crystal, symmetry, method, remark, result
ML GaSe contacted by TiN(110), -, ML-r2SCAN+rVV10, -, Wad (unrelaxed) 1.57 J/m2
hexagonal Cu2GeSb, "P-6m2, no. 187", ML-r²SCAN, -, incompressibility 99 GPa
amorphous SiO2/HfO2 gate stack with 75% La–25% B oxide dipole layer, -, ML-r²SCAN, a learned potential made the glass; this method failed a lab check; the HfO2 is largely crystalline, ΔVT -0.548 V
orthorhombic Ti5Co6Ni, "Immm, no. 71", ML-r²SCAN, -, elastic shear modulus 87 GPa
"crystalline Hf3SnC4 on a-ZrO2, with 7 O/nm² at the interface", -, ML-r²SCAN, a learned potential made the glass; this method failed a lab check, effective work function 3.72 eV
rhombohedral La4Ir2Ag, "R-3m, no. 166", ML-r²SCAN, -, predicted electronic band gap 0.00 eV
monoclinic Sc6Sn3Te10Se2, "C2/m, no. 12", ML-r²SCAN, -, "average lattice thermal conductivity κL at 300 K without isotope scattering (Boltzmann transport equation, r2SCAN) 0.92 W/(m·K)"
trigonal Bi2B2IrPd2Pt3, "P3m1, no. 156", ML-r²SCAN, -, incompressibility 162 GPa
P4/nmm BaHCl(001) contacted by I4/mcm Ir3Si(001), -, ML-r2SCAN+rVV10 with HSE06 band edges, this method failed a lab check, barrier height ΦBn 2.19 eV
ScAg4 contact to Ge(110), -, ML-r2SCAN with HSE06 band edges, this method failed a lab check, barrier height ΦBn 0.43 eV
cubic Hf3TiP4(110), "Pm-3m, no. 221", ML-r²SCAN, -, E_surf 1.43 J/m2
amorphous Sn50In32Ga18 oxide, -, ML-r2SCAN+rVV10, a learned potential made the glass, formation energy E_f -1.80 eV/atom
"amorphous titanium niobium silicon tungsten oxide (Nb/(Ti+Nb+Si+W) = 0.19, Si/(Ti+Nb+Si+W) = 0.16, W/(Ti+Nb+Si+W) = 0.05)", -, ML-r2SCAN+rVV10, a learned potential made the glass, mass density (ρ) 3.90 g/cm3
Au(001) on Sc-ended ScB2(0001) (aluminium diboride structure), -, ML-r2SCAN+rVV10, this method failed a lab check, interfacial cleavage energy 4.05 J/m2
ML PdS2 contacted by Cu(100), -, ML-r2SCAN+rVV10, -, Wad (unrelaxed) 1.33 J/m2
triclinic CuPtO3, "P-1, no. 2", ML-r2SCAN+U, -, elastic shear modulus 62 GPa